Approximate values from a learned model for real and hypothetical materials.

According to ML-r²SCAN, Ba at infinite dilution in fcc Zn has an enthalpy of solution from the pure element of 2.59 eV.
According to ML-r²SCAN+rVV10 with HSE06 band edges, the AuAl2(111)–1L-PbI2 interface (remark: this method failed a lab check) has a barrier height ΦBn of -0.15 eV.
At the ML-HSE level, a (1 0 -1)-oriented Ca2P2Te6 surface (P21/c) (from the bulk band edges) shows an IP of 5.56 eV.
At the ML-r²SCAN level, anti-bixbyite Zn3N2 shows an average linear thermal expansion coefficient at 300 K of 11.3 ppm/K.